Read every value below as a machine-learned estimate of what the stated method would give, not as a calculation or measurement. Some random noise has been added.

Our estimated r²SCAN estimate of the segregation energy (dopant energy at the best interface site minus that inside the semiconductor) for a substitutional C atom at the interface that Ge(111) forms with Hf5Si3 (remark: an idealized interface) is -2.98 eV.
System: the Ti interstitial added to a vacant site bordered by four As in substitutional positions in Ge; functional: estimated HSE; interstitial detachment energy (cost of moving the added interstitial far from the cluster, all species neutral): 2.17 eV.
The estimated r2SCAN+rVV10 prediction for the separation energy per unit area (after relaxation, impurity kept on the side that minimizes the energy) of Al-terminated Ti2AlC(0001) (211 MAX structure) covered first with an amount of C equivalent to 0.50 ML and then with NiAl(110) (remark: this method has passed no lab check, and failed one on pairs that react) is about 2.23 J/m2.
As for interstitial C next to interstitial Ta in 2H-WS2 (P63/mmc), the complex binding energy (positive means attraction) for neutral defects with estimated HSE comes out at 2.2 eV.
If estimated r2SCAN+rVV10 is used for NiAl(110) bonded to Ni2Si(210) (Co2Si structure) with Al at an areal density of 10.5 nm^-2 in between (remark: this method has passed no lab check, and failed one on pairs that react), the resulting relaxed adhesion energy (work per area to split the interface, minimized over which surface keeps the impurity) is about 3.1 J/m2.
For the incremental interstitial binding energy for the F_i defect added to the vacancy-dopant cluster BV in α-germanium (remark: all defects neutral), the estimated HSE value is 2.6 eV.
With exchange and correlation described by estimated HSE, the association energy (> 0 is attractive) for neutral defects for Si-site Zr complexed with the O interstitial (Zr_Si–O_i) in 4H-silicon carbide (P63mc, #186) is 0.9 eV.
The estimated HSE functional places the attachment energy (one extra neutral interstitial joining a neutral cluster, positive if bound) for an extra Co atom between lattice sites bound to the dopant-decorated vacancy Sb4V in Si at 1.72 eV.
Estimated HSE puts the binding energy Eb (energy released on pairing) for neutral pair from neutral constituents for a pair made of an interstitial S atom and Br on a lattice site in diamond-cubic germanium (Fd3̄m) at 2.3 eV.
We report the estimated HSE total cluster binding energy for the PAs2V complex in diamond-cubic Ge (Fd-3m) (remark: all defects neutral) as 4.49 eV.
The short answer is that the estimated r²SCAN interfacial dopant segregation energy for a single Cl interstitial at the WSi2/SiGe(110) interface (remark: an idealized interface) is -2.6 eV.
Modelling a single Cr interstitial trapped by a vacancy with three P on neighbouring lattice sites in α-germanium with estimated HSE, one finds that the sequential binding energy (energy with which the preformed neutral cluster holds one further neutral interstitial) is 3.48 eV.
System: the interface between Ba(110) and TiC(110) (rock salt structure) containing Cl impurities at 1.9e14 cm⁻² (remark: this method has passed no lab check, and failed one on pairs that react); functional: estimated r2SCAN+rVV10; interfacial work of separation: about 2.3 J/m2.
For the (F_i + Zr_Si) complex in diamond cubic Si (Fd-3m, No. 227), the binding energy (positive if they attract) (between neutral defects) expected from estimated HSE is 1.1 eV.
Question: For a film of Al(111) on SnO2(110) (rutile structure) with C at a dose of 2.3e14 cm^-2 at the interface (remark: not checked against measurements), what is the relaxed work of separation (cost per unit area of detaching the film, with the impurity on the more favourable face) in estimated r²SCAN? Answer: 1.35 J/m2.
